Properties predicted by machine learning for real and hypothetical materials:

When Mg on Cu's site in Cu6GeWS8 (P63mc) is calculated with ML-r²SCAN+rVV10 with HSE06 band edges (remark: further charges may be stable), the trap level E_t − E_v (0/1-) is 1.77 eV.
We ran ML-r²SCAN+rVV10 with HSE06 band edges on PtSe2(0001)/hexagonal MoS2(0001) (remark: this method failed a lab check) and found that its Schottky barrier Φ_n is 0.67 eV.
We ran ML-r²SCAN+rVV10 on the NiAl(110)/thortveitite-type Sc2Si2O7(110) interface (remark: this method failed a lab check) and found that its work of separation is 0.74 J/m².
We ran ML-r²SCAN+rVV10 with HSE06 band edges on P63/mmc NiAs(10-10) on Fm-3m CaTe(100) (remark: this method failed a lab check) and found that its Schottky barrier Φ_n is 1.44 eV.
We ran ML-r²SCAN with HSE06 band edges on the O-terminated diamond(111)–Zr5Ge3 interface (remark: this method failed a lab check) and found that its Schottky barrier Φ_n is 3.62 eV.
We ran ML-r²SCAN+rVV10 on the (011) surface of CdCAsP (I212121) and found that its surface energy is 0.68 J/m².
When Ga5 Lu1 Si1(001) (P4/mmm) is calculated with ML-r2SCAN, the surface energy is 0.70 J/m².
When Rb2RuBrCl5 (I4mm) is calculated with ML-r²SCAN+rVV10, the predicted bandgap energy is 0.39 eV.
When Co3 Pb2 S8 Zn1 (Imm2) is calculated with ML-r2SCAN, the plasma frequency ω_p is 1.54 eV.
When Sr4GeSe5 (I4) is calculated with ML-r2SCAN, the electronic part of the relative permittivity at the r²SCAN level is 5.73.
We ran an ML model of a dielectric-dependent hybrid + spin-orbit coupling on the β-Al1.5In0.25Ga0.25O3/β-AlxIn1−xGaO3 (x = 0.5) heterojunction (substrate: β-Al0.5Ga1.5O3(001)) (remark: this method failed a lab check) and found that its conduction band lineup (β-Al0.5In0.5GaO3 measured from β-Al1.5In0.25Ga0.25O3) is -0.95 eV.
We ran ML-r²SCAN+U and HSE06 on O7 Si2 Sn1 V1 (C2) and found that its ε_∞ is 3.33.
We ran ML-HSE06 on Hf1 O6 Pb2(210) (P4_2/mnm) (from the bulk band edges) and found that its E_vac − E_VBM is 7.92 eV.
When the a-SiO2/a-HfO2 interface with Gd–Yb oxide interlayer (cation ratio 75:25) is calculated with ML-r2SCAN (remark: a learned potential made the glass; this method failed a lab check; the HfO2 is largely crystalline), the ΔV_th is -0.418 V.
We ran ML-r²SCAN+rVV10 with HSE06 band edges on the Ag(001)/fluorite-type CeO2(111) interface and found that its Schottky barrier Φ_n is 0.83 eV.
We ran ML-r²SCAN+rVV10 on Hg2 Sb4 Si1 Sn1 (P4_2/nmc) and found that its K_0 is 47.4 GPa.
When amorphous Si0.68Al0.32O1.162N0.452 is calculated with an ML model of a learned potential, the dens. is 2.65 g/cc.
When the GaAs/In0.1875Al0.3125Ga0.5As0.8125P0.1875 heterojunction (substrate: GaP0.9375Sb0.0625(001)) is calculated with ML-HSE06 + spin-orbit coupling (remark: this method failed a lab check), the valence band lineup (GaAs measured from In0.1875Al0.3125Ga0.5As0.8125P0.1875) is 0.21 eV.
When BaTiO3/NaTa0.5Sb0.5O3 on SrTiO3(001) is calculated with an ML model of a dielectric-dependent hybrid + spin-orbit coupling (remark: this method failed a lab check), the valence band lineup (BaTiO3 measured from NaTa0.5Sb0.5O3) is 1.01 eV.
We ran ML-r2SCAN on CoMg2Rh (I4/mmm) and found that its K_0 is 99 GPa.
When As2 Cs2 Sr1 Zn1 (P-4m2) is calculated with ML-HSE06, the predicted bandgap energy is 1.22 eV.
We ran ML-r2SCAN on Al9 Ba3 C1 (P6_3/mmc) and found that its shear modulus G is 35.1 GPa.
We ran ML-r²SCAN+rVV10 on amorphous N74Zr15Si11 oxide (remark: a learned potential made the glass) and found that its dens. is 3.47 g/cc.
We ran ML-r2SCAN on Sr4GeSe2 (I-42d) (remark: without LO-TO splitting) and found that its ω_max(Γ) is 174 1/cm.
We ran ML-r²SCAN+rVV10 on amorphous 63.9Ta2O5-36.1ZrO2 (mol%) (remark: a learned potential made the glass) and found that its modulus of elasticity is 99 GPa.
We ran ML-RPBE on Ir3 Si2 Ti1(001) (C2/m) and found that its energy of adsorption of CH3 (GGA-RPBE) is 0.36 eV.
We ran ML-r²SCAN+rVV10 on Ca4 Se1 Te3 (P-43m) (remark: without LO-TO splitting) and found that its ω_max(Γ) is 214 1/cm.
When the PbZrxTi1−xO3 (x = 0.75)/BaxPb1−xSnO3 (x = 0.5) heterojunction (substrate: PbHfO3(001)) is calculated with an ML model of a dielectric-dependent hybrid + spin-orbit coupling (remark: this method failed a lab check), the conduction band lineup (Ba0.5Pb0.5SnO3 measured from PbZr0.75Ti0.25O3) is -1.15 eV.
We ran ML-r2SCAN on the (101) surface of Sn5PdPbO2 (C2/m) and found that its surface energy is 0.36 J/m².
When the GaAs1−xPx (x = 0.125)/CdxMg1−xS (x = 0.125) heterojunction (substrate: In0.3125Al0.6875P(001)) is calculated with ML-HSE06 + spin-orbit coupling (remark: this method failed a lab check), the conduction band lineup (Cd0.125Mg0.875S measured from GaAs0.875P0.125) is 0.20 eV.
When amorphous Ga82Al13Y5 oxide is calculated with ML-r2SCAN (remark: a learned potential made the glass), the ΔE_f is -2.43 eV/atom.
We ran ML-r²SCAN+U on Ba2 Co1 O7 Si2 (P4_2/mnm) and found that its enthalpy of formation is -3.02 eV/atom.